Surrogate-model predictions for real and hypothetical materials (not calculations)

Ag2MgSnSe4 (I-42m) | ML-r2SCAN+rVV10 and r2SCAN | average ħω_LO 26 meV